ML-DFT (r2SCAN) gives a TlSbO3(10-12) slab (P-31c) an ionization energy of 6.1 eV.